Calculated results with some random noise added

At the approximate HSE06 level, S substituting for C neighboring the F interstitial in 4H-carborundum shows a pairing energy (Fermi energy at the conduction band edge, isolated defects minus complex) of 0.6 eV.